Surrogate-model predictions

Crystal	Method	Remark	Result
Bi (01-12) (R-3m) covered by Ti3AlN (100) (Pm-3m)	ML-r²SCAN+rVV10	-	work of separation (WoS) 1.74 J/m^2
Fe (100) (Im-3m) covered by FeNi (001) (P4/mmm)	ML-r²SCAN+rVV10	-	work of separation (WoS) 5.05 J/m^2
P4/mbm V3B2(201) on Fm-3m Co2MnGe(110)	ML-r²SCAN+rVV10	-	work of separation (WoS) 5.23 J/m^2
Pnma PdSi(011) on P63/mmc K3As(10-10)	ML-r²SCAN+rVV10	this method failed a lab check: work of separation	work of separation (WoS) 1.15 J/m^2
Al (001) coating on SiO2 (100) (rutile structure)	ML-r²SCAN+rVV10	this method failed a lab check: a work of adhesion's change between two substrates	interfacial cleavage energy 0.36 J/m^2
TaN (100) (Fm-3m) covered by NbB (010) (Cmcm)	ML-r²SCAN+rVV10	-	work of separation (WoS) 3.01 J/m^2
Pbcn Mo2C(101) on Fm-3m Fe3Al(111)	ML-r²SCAN+rVV10	-	work of separation (WoS) 4.76 J/m^2
CaB2O4 (001) (Pbcn) covered by YPd3 (110) (Pm-3m)	ML-r²SCAN+rVV10	this method failed a lab check: work of separation	work of separation (WoS) 0.84 J/m^2
W (110) (Im-3m) covered by NbTe4 (111) (P4/mcc)	ML-r²SCAN+rVV10	-	work of separation (WoS) 2.58 J/m^2
R-3m RbTmO2(0001) on P63/mmc K3Bi(0001)	ML-r²SCAN+rVV10	-	work of separation (WoS) 0.63 J/m^2
YPt3 (110) (Pm-3m) covered by BaAg5 (0001) (P6/mmm)	ML-r²SCAN+rVV10	-	work of separation (WoS) 3.03 J/m^2
MnPt (101) (P4/mmm) covered by Zr (0001) (P63/mmc)	ML-r²SCAN+rVV10	-	work of separation (WoS) 4.07 J/m^2
BaBiO3 (010) (C2/m) covered by IrO2 (100) (P42/mnm)	ML-r²SCAN+rVV10	this method failed a lab check: work of separation	work of separation (WoS) 2.18 J/m^2
Pm-3m LiTl(100) on Cmcm CaAg(010)	ML-r²SCAN+rVV10	-	work of separation (WoS) 1.21 J/m^2
Al2O3 (0001) (R-3c) covered by Zn (0001) (P63/mmc)	ML-r²SCAN+rVV10	this method failed a lab check: work of separation	work of separation (WoS) 0.85 J/m^2
I4/mmm BaO2(001) on Pnma BeAl2O4(101)	ML-r²SCAN+rVV10	-	work of separation (WoS) 1.03 J/m^2
SiTe2 (0001) (P-3m1) covered by TaB (010) (Cmcm)	ML-r²SCAN+rVV10	-	work of separation (WoS) 3.53 J/m^2
SrSnO3 (010) (Pnma) covered by FeRh (100) (Pm-3m)	ML-r²SCAN+rVV10	this method failed a lab check: work of separation	work of separation (WoS) 3.31 J/m^2
SrO2 (001) (I4/mmm) covered by CdAs2O6 (10-10) (P-31m)	ML-r²SCAN+rVV10	-	work of separation (WoS) 0.92 J/m^2
Mg(0001) on Li2O(111) (antifluorite structure)	ML-r²SCAN+rVV10	this method failed a lab check: a work of adhesion's change between two substrates	interfacial cleavage energy 0.28 J/m^2
F-43m ZnTe(100) on R-3m CuFeO2(01-12)	ML-r²SCAN+rVV10	-	work of separation (WoS) 0.74 J/m^2
Pd (100) (Fm-3m) covered by TaRu (111) (P4/mmm)	ML-r²SCAN+rVV10	-	work of separation (WoS) 4.89 J/m^2
Ba(110) on HfO2(001) (baddeleyite structure)	ML-r²SCAN+rVV10	this method failed a lab check: a work of adhesion's change between two substrates	interfacial cleavage energy 1.31 J/m^2
HfTe5 (010) (Cmcm) covered by Ni3Sn4 (20-1) (C2/m)	ML-r²SCAN+rVV10	-	work of separation (WoS) 0.74 J/m^2
KCl (110) (Fm-3m) covered by Th3P4 (110) (I-43d)	ML-r²SCAN+rVV10	-	work of separation (WoS) 0.54 J/m^2
AlGaN2 (010) (Pmc21) [wurtzite (10-10)] covered by HgPo (100) (Fm-3m)	ML-r²SCAN+rVV10	this method failed a lab check: work of separation	work of separation (WoS) 1.01 J/m^2
Yb (111) (Fm-3m) covered by Cu (110) (Fm-3m)	ML-r²SCAN+rVV10	-	work of separation (WoS) 2.72 J/m^2
I-42d CuGaS2(110) on F-43m HoNiSb(110)	ML-r²SCAN+rVV10	-	work of separation (WoS) 1.35 J/m^2
ScB2 (11-20) (P6/mmm) covered by Zr (10-10) (P63/mmc)	ML-r²SCAN+rVV10	-	work of separation (WoS) 4.2 J/m^2
LaOS (201) (Cmce) covered by InGaP2 (001) (P-4m2) [zincblende (100)]	ML-r²SCAN+rVV10	-	work of separation (WoS) 0.89 J/m^2
Fm-3m LaSe(100) on P6222 TaGe2(0001)	ML-r²SCAN+rVV10	-	work of separation (WoS) 1.94 J/m^2
R-3m Bi2Te3(0001) on Pm-3m SrTiO3(110)	ML-r²SCAN+rVV10	-	work of separation (WoS) 0.3 J/m^2